Surrogate-model predictions

| compound | space group | system | theory | remark | result |
|---|---|---|---|---|---|
| h-BN | P63/mmc | B on N's site next to Mo on B's site | ML-estimated hybrid DFT (HSE06) | shallow levels aren't counted | (0/+) CTL above the VBM 2.94 eV |
| baddeleyite-type hafnium oxide | - | K–Y complex (K(Hf)–Y(Hf)) | surrogate hybrid DFT (HSE06) | shallow levels aren't counted | (0/+) CTL above the VBM 0.44 eV |
| α-Al2O3 | R-3c | In on Al's site next to interstitial K | ML-estimated hybrid DFT (HSE06) | - | association energy for In(Al)⁰ + K(i)⁺ → (In(Al)-K(i))⁺ (energy released on pairing) 0.11 eV |
| HfZrO4 | Pc | Mn on Hf's site next to N on O's site, an ordered alloy | ML-hybrid DFT (HSE06) | - | association energy for Mn(Hf)³⁻ + N(O)⁻ → (Mn(Hf)-N(O))⁴⁻ (energy released on pairing) -0.59 eV |
| gallium nitride (GaN) | - | Nb–P complex (Nb(Ga)–P(Ga)) | ML-hybrid DFT (HSE06) | - | association energy for n-type limit, EF = Ec (energy released on pairing) 0.79 eV |
| monoclinic zirconia | No. 14 | Hf–W complex (Hf(Zr)–W(Zr)) | estimated hybrid DFT (HSE06) | - | association energy for Hf(Zr)⁰ + W(Zr)²⁺ → (Hf(Zr)-W(Zr))²⁺ (energy released on pairing) 0.05 eV |
| magnesium oxide (MgO) | - | Ge–vacancy complex (Ge(Mg)–v(O)) | ML-estimated hybrid DFT (HSE06) | - | association energy for neutral defects (energy released on pairing) 1.19 eV |
| InGaZnO4 | P2/m | Al on Zn's site next to interstitial Fe, an ordered alloy | ML-estimated hybrid DFT (HSE06) | - | association energy for neutral defects (energy released on pairing) 0.03 eV |
| β-Si3N4 | P63/m | Ge on Si's site next to interstitial N | estimated hybrid DFT (HSE06) | - | association energy for Ge(Si)⁰ + N(i)⁺ → (Ge(Si)-N(i))⁺ (energy released on pairing) 0.02 eV |
| tetragonal strontium titanate (SrTiO3) | No. 140 | O-vacancy-assisted migration of O-site As, tetragonal, q = +1 | ML-predicted hybrid DFT (HSE06) | - | migration barrier 1.41 eV |
| Si | Fd-3m | B migration by the interstitial mechanism, diamond-cubic, charge 0 | estimated DFT (r2SCAN) | - | migration barrier 0.74 eV |
| zinc-blende GaAs | F-43m | Mg on Ga's site next to interstitial Cu | ML-hybrid DFT (HSE06) | - | association energy for Mg(Ga)⁻ + Cu(i)⁺ → (Mg(Ga)-Cu(i))⁰ (energy released on pairing) 0.5 eV |
| hexagonal silicon carbide (SiC) | No. 186 | Si-vacancy-assisted migration of Si-site Fe, 4H, q = +2 | surrogate DFT (r2SCAN) | - | migration barrier 5.57 eV |
| cubic boron arsenide | - | F–Sb complex (F(As)–Sb(B)) | estimated hybrid DFT (HSE06) | shallow levels aren't counted | (+/2+) CTL below the CBM 1.46 eV |
| 2H-MoS2 | P63/mmc | P on S's site next to interstitial N | ML-predicted hybrid DFT (HSE06) | - | association energy for P(S)⁻ + N(i)⁺ → (P(S)-N(i))⁰ (energy released on pairing) 1.36 eV |
| C | Fd-3m | interstitial Co next to interstitial Cu | ML-estimated hybrid DFT (HSE06) | - | association energy for neutral defects (energy released on pairing) 2.22 eV |